Surrogate-model predictions

compound  symmetry  case  functional  remark  result
4H-SiC  -  interstitial Cu with charge +2  ML-estimated r2SCAN  -  migration energy 1.73 eV
beta-Ga2O3  -  first-neighbour pair formed by one Ge atom in place of a host Ga atom and substitutional Mn on the Ga site  estimated HSE06  shallow levels aren't counted  +3/+2 thermodynamic level (from VBM) 0.23 eV
wurtzite AlN  -  interstitial O beside Lu replacing an Al atom  ML-HSE06  -  neutral binding energy 0.61 eV
zinc-blende GaP  F-43m  Se_P-Si_Ga complex  ML-predicted HSE06  -  defect-pair binding energy for Se_P(+1) + Si_Ga(+1) + 2 e⁻ → Se_P–Si_Ga(0) -0.17 eV
bixbyite In2O3  Ia-3  nearest-neighbour configuration of the Br-on-O substitution and the B_In substitutional defect  ML-HSE06  -  binding energy (attraction positive) for B_In(+1) + Br_O(+2) → B_In–Br_O(+3) 1.25 eV
silicon  -  complex of N in place of one Si atom and a Si interstitial  ML-predicted HSE06  shallow levels aren't counted  transition level above valence band (+1/-1) 0.66 eV
hexagonal La2O3  -  Ag on La's site next to Si on La's site  surrogate HSE06  shallow levels aren't counted  transition level above valence band (-1/-3) 4.82 eV
monoclinic ZrO2  P21/c  manganese replacing a zirconium atom next to tungsten on the zirconium site  ML-HSE06  -  pair binding energy at total charge +4 -0.46 eV
rutile (TiO2)  -  B at a site normally held by Ti and substitutional Be on the Ti site side by side  ML-estimated HSE06  -  pair binding energy for a Fermi level at the host's own trapped hole's level 0.9 eV
CuAu-I ordered As2GaIn  -  complex formed by a substitutional Si impurity at the Ga site and a vanadium interstitial defect, atomically ordered alloy  ML-hybrid DFT (HSE06)  -  association energy for (Si_Ga-vanadium_i)^{••} formed from Si_Ga^{•} + vanadium_i^{•} (energy cost of separating the pair) -0.18 eV
α-quartz SiO2  P3221  interstitial Cu beside Y replacing a Si atom  estimated HSE06  shallow levels aren't counted  +2/+1 level, VBM-referenced 0.36 eV
wurtzite BeO  P63mc  extra, interstitial C atom next to interstitial H  estimated HSE06  shallow levels aren't counted  +4/+3 charge-state transition energy above the VBM 0.67 eV
zinc-blende InP  -  diffusing Au interstitials with charge +1  ML-HSE06  -  hopping barrier for long-range diffusion 0.69 eV
tetragonal SrTiO3  -  single Li atom replacing Sr with an interstitial H atom as its nearest neighbour  ML-predicted HSE06  -  binding energy of the +1 complex 0.42 eV
diamond  -  complex of substitutional O on the C sublattice and a Ni interstitial  ML-HSE06  -  binding energy (attraction positive) for O_C(0) + Ni_i(+1) → O_C–Ni_i(+1) 2.35 eV
germanium  -  1NN complex of a single Be atom replacing Ge with K substituting for Ge  surrogate HSE06  -  energy lowering upon pairing, Be_Ge(-2) + K_Ge(0) → Be_Ge–K_Ge(-2) 0.9 eV